Estimates, from a fitted model

# ML-estimated atomic volume Ω [Å³]; ML-estimated total thermal conductivity [W m⁻¹ K⁻¹]; ML-estimated enthalpy of formation [eV/atom]; ML-estimated nanoindentation hardness [gigapascals]
Co1 Fe2 Pr2 is 19.87 5.1 -0.05 3.3
K1 Na1 S3 Zn2 (P4<sub>2</sub>/mnm) is 22.5 1.4 -1.20 1.4
YB<sub>2</sub>Ru<sub>2.94</sub>Rh<sub>0.06</sub> is 13.09 20 -0.47 10
MgGe2B12 is 9.54 16 -0.12 27
Cr2 H4 K1 O10 Sc1 is 12.27 1.9 -1.83 3.0
O3 Sb1 Yb3 (C2/m) is 17.71 1.6 -2.87 5.9
Ge1 Lu2 O4 is 14.16 2.9 -3.15 8
O24 Rb1 Rh4 Y9 (I4/m) is 12.90 3.0 -2.76 9
Hf3MoCl18 is 27.6 1.1 -1.67 1.1
Li2SiF6 is 10.10 3.9 -3.43 2.3
Sr<sub>3</sub>Cu<sub>0.48</sub>Pd<sub>0.52</sub>N<sub>0.92</sub> is 27.5 4.5 -0.53 2.7
S0.99O0.01NbTi is 15.91 7.8 -1.06 7.1
Er2 O13 Se2 Te2 is 14.10 1.6 -1.87 4.3
Eu2 O5 Os3 is 12.93 6.9 -1.71 8
Ca3 Mo2 S9 (Pnma) is 23.9 1.7 -1.25 2.0
Ag3As5O9 is 15.26 1.1 -1.06 1.8
Cu1 Ho1 Sn1 is 21.2 9 -0.61 3.8
NaH<sub>5</sub>Se<sub>2</sub>SC<sub>3</sub> is 15.15 1.6 -0.09 1.2
Cl6 Cu1 F2 H8 P1 Zr1 is 16.08 0.9 -1.11 1.5
BaTlSbSe3 is 31.5 0.51 -0.98 0.8
Cs4 O1 Se12 Zr4 is 31.1 0.58 -1.51 1.7
Ba2 Cr2 F1 O6 is 15.61 1.7 -2.77 4.9
Ca3 Cd3 Ge2 Si5 is 21.6 16 -0.29 4.4
K1 Tb2 Te5 Tl3 is 34.7 0.61 -1.03 1.2